Estimates, from a fitted model

# ML-estimated Debye temperature θ_D [K]; ML-estimated incompressibility [GPa]; ML-estimated mean atomic volume [Å³]; ML-estimated thermal conductivity λ [W m⁻¹ K⁻¹]
CeS₆ScSr₃: 304, 60, 24.8, 1.1
Al₂FeSe₄: 247, 40.6, 23.2, 2.9
GePSr (P4/nmm): 301, 51, 25.0, 11
Er₃Ni₁₃Te₂: 321, 138, 14.43, 14
Os0.4Fe0.6: 456, 275, 12.56, 44
HfCe2: 152, 34.9, 29.7, 9
Kr₀.₉Si₀.₁: 94.0, 6.1, 39.6, 1.8
Ge₄Zr₅: 379, 131, 18.92, 10